Surrogate-model predictions:

CaAu2Sn2 (space group C2/c) was studied in ML-r2SCAN, where its ρ(300 K) equals 41.6 uOhm cm.
Hf6Cu8H2CN3 (space group No. 26) was studied in ML-r2SCAN, where its ρ(300 K) equals 38.1 uOhm cm.
Within ML-r2SCAN, AgCoPd (space group No. 216) is found to have a ρ(300 K) of 5.1 uOhm cm.
BBaHf2N (space group No. 194) was studied in ML-r2SCAN, where its ρ(300 K) equals 34.0 uOhm cm.
Within ML-r2SCAN, BGaTa2 (space group No. 194) is found to have a ρ(300 K) of 21.8 uOhm cm.
Within ML-PBEsol, CoNiScSi3 (space group No. 139) is found to have a ρ(300 K) of 32.0 uOhm cm.
Within ML-r2SCAN, CoNiP2 (space group No. 26) is found to have a ρ(300 K) of 33.5 uOhm cm.
Within ML-r2SCAN, BiPt3Se (space group No. 221) is found to have a ρ(300 K) of 68 uOhm cm.
B4Mn3W3 (space group No. 38) was studied in ML-r2SCAN, where its ρ(300 K) equals 48 uOhm cm.
Within ML-r2SCAN, PSbSi2 (space group No. 194) is found to have a ρ(300 K) of 31.5 uOhm cm.
Within ML-r2SCAN, LaPPt4 (space group No. 191) is found to have a ρ(300 K) of 36.2 uOhm cm.
ErAgSn (space group P-62m) was studied in ML-r2SCAN, where its ρ(300 K) equals 41.8 uOhm cm.